formula, symmetry, system, theory, remark, result
film of CeO₂(110) on InS(100), -, -, ML-r²SCAN+rVV10, this method failed a lab check, work of separation (WoS) 0.3 J m-2
Al₄C₃, R3̄m, arsenic replacing carbon, ML-r²SCAN with HSE06 band edges, further charges may be stable, (1+/0) CTL above the VBM 2.1 eV
CsMg(BF₄)₃, R3̄, -, ML-DFT-r2SCAN, -, ε(0) 4.2
La₂O₂S, P3̄m1, "vacancy on the sulfur sublattice, at the defect's most favorable μ limit", ML-r²SCAN with HSE06 band edges, further charges may be stable, formation energy (E_F = E_g/2) -1.0 eV